ML-r²SCAN predicts that Na<sub>2</sub>LiCuF<sub>6</sub> [P2<sub>1</sub>/c, no. 14] has an average electron effective mass of 17.5 m_0.
ML-r²SCAN predicts that Ta<sub>3</sub>Mn<sub>2</sub>Ru [P4/mmm, no. 123] has an estimated E<sub>gap</sub> of 0.00 eV.
ML-r²SCAN gives Ta<sub>5</sub>Co<sub>9</sub>Re<sub>3</sub>Ni<sub>9</sub>Mo<sub>3</sub> [P6<sub>3</sub>/mmc, no. 194] a formation energy from the elements of -0.16 eV/atom.
ML-r²SCAN predicts that crystalline Tl<sub>3</sub>Al/a-Al<sub>2</sub>O<sub>3</sub>, with 2 O/nm² at the interface (remark: a learned potential made the glass) has an ideal work of separation with unrelaxed surfaces of 1.63 J/m^2.
ML-HSE06 + SOC predicts that the junction between AlAs<sub>1−x</sub>Sb<sub>x</sub> (x = 0.8125) and In<sub>x</sub>Ga<sub>1−x</sub>As (x = 0.1875) on GaSb(001) (remark: this method failed a lab check) has a valence band offset ΔE<sub>v</sub> (positive if lower in In<sub>0.1875</sub>Ga<sub>0.8125</sub>As) of -0.20 eV.
ML-r²SCAN predicts that ScInN2 [P4/mmm] (remark: without LO-TO splitting) has a highest-frequency Γ mode without LO–TO splitting of 513 1/cm.
ML-r2SCAN+rVV10 gives Sr<sub>2</sub>CaGeN [P4/mmm, no. 123] a Drude plasma energy ħΩ_p of 2.60 eV.
ML-HSE06 predicts that Mg6In2AgN3 [Cmcm] has an estimated E<sub>gap</sub> of 0.00 eV.
ML-r2SCAN+rVV10 gives a film of iridium (001) on zircon-type hafnium silicate (100) (remark: this method failed a lab check) a reversible work per unit area to separate the interface into two free surfaces of 1.31 J/m^2.
ML-r²SCAN gives Cs2SrThO4 [P2/m] an average electron effective mass of 0.58 m_0.
ML-RPBE gives the (0 1 0) surface of Zr<sub>2</sub>IrPt<sub>7</sub> [Cmmm, no. 65] an adsorption energy of atomic hydrogen at the GGA-RPBE level of -0.31 eV.
ML-r2SCAN+rVV10 gives CaRh<sub>2</sub>Au<sub>2</sub> [Pnma, no. 62] an estimated E<sub>gap</sub> of 0.00 eV.
ML-HSE06 + SOC predicts that Si0.28125Ge0.71875/In0.375Ga0.625As0.8125Sb0.1875 on Si0.25Ge0.75(001) (remark: this method failed a lab check) has a conduction band offset ΔE<sub>c</sub> (positive if lower in Si<sub>0.28125</sub>Ge<sub>0.71875</sub>) of -0.27 eV.
ML-r²SCAN gives Na<sub>24</sub>ScB<sub>7</sub>O<sub>24</sub> [Cmcm, no. 63] an orientation-averaged linear expansion coefficient α(300 K) of 18.3 ×10⁻⁶ K⁻¹.
ML-r2SCAN with HSE06 band edges gives aluminum nitride (0001) contacted by niobium diboride (remark: this method failed a lab check) a φ<sub>Bn</sub> of 2.88 eV.
ML-r²SCAN gives Zn3InGaO6 [R3m] a high-frequency dielectric constant ε<sub>∞</sub> (r2SCAN) of 4.14.